Estimates, from a fitted model

For each compound: ML-estimated band-gap energy [electronvolts]; ML-estimated ΔH_f [eV/atom]; ML-estimated linear coefficient of thermal expansion [×10⁻⁶ K⁻¹]; ML-estimated highest zone-centre phonon frequency [wavenumbers]
Mn0.15Ni0.85Ga2S4 1.58 -0.86 11 455
Li2Cd3(SO3)4 (P-1) 4.94 -1.59 16 1058
CuKPSe3 1.93 -0.59 25 441
Zn0.03Mg2.97As2O8 5.58 -2.38 9 963
Cs1.9K0.1NaDyI6 (Fm-3m) 3.78 -1.70 36 163
Al0.47Ga1.53O3 5.31 -2.54 6.1 797
Li4.2Al0.8TeO6 5.04 -2.27 18 742
BiCa2SbO6 3.03 -2.30 10 692
TbB2.82Fe0.18O6 3.38 -3.01 8.0 1446
CdLaO5As (P-1) 3.97 -2.36 9 855
Sc4Te2Si11O11 1.07 -1.93 10 818
Na2Al3S6 3.77 -1.41 17 510
In2Cu0.99Ag0.01S4 1.11 -0.64 11 349
K4Zr3Se3.75O11.25 3.95 -2.25 19 761
Fe2P3AuO12 2.08 -1.99 8.0 1208
NbBaNSe2 0.95 -1.44 14 663
Cs2TeF6 5.15 -2.58 35 535
Sr1.8La0.2FeSbO6 2.31 -2.51 9 745
AlVO4 (I41/amd) 3.27 -2.81 6.9 987
DySbPd 0.20 -1.21 12 171
Bi5NaTe8 0.22 -0.28 18 146
Ga1.84Sb0.16Se0.3 0.88 -0.19 15 232
Cd6As7 0.58 -0.12 11 231
Bi0.15Nd0.85Fe3B4O12 2.55 -2.42 7.3 1301